Estimated by a model fitted to DFT

Calculations on Nb3S4(10-10) [P63/m] with a TiAl(101) [P4/mmm] overlayer with ML-predicted r2SCAN+rVV10 yield a work of separation per unit area of 2.14 J/m².
Calculations on YNbO4(22-1) [C2/c] with a ZnF2(100) [P42/mnm] overlayer with ML-predicted r2SCAN+rVV10 yield a work of separation per unit area of 1.26 J/m².